ML estimates for known or invented materials:

crystal, space group, system, theory, work function Φ [eV]
C₆GaPr, P6/mmm, (0001) facet, ML-r2SCAN+rVV10, 3.51
MgOsRu₆Ti₆, R3̄m, (112̄0) facet, ML-DFT (r2SCAN), 4.45
Bi₂SrTc₄V₆, P4/mmm, (001) facet, ML-DFT (r2SCAN), 2.00
Ag₃PbSb₄Ti₃, Cmcm, (010) facet, ML-DFT (r2SCAN), 4.15
NSc₃Si, P4/mbm, (210) facet, ML-DFT (r2SCAN), 3.05
AlNTi₂ MAX phase, -, (101̄0) facet, ML-DFT (r2SCAN), 3.96
Mg2ZrTi9C6N6, Imm2, (010) surface, ML-DFT (r2SCAN), 3.58
As₄MgNi₆, P6̄m2, (0001) facet, ML-DFT (r2SCAN), 4.21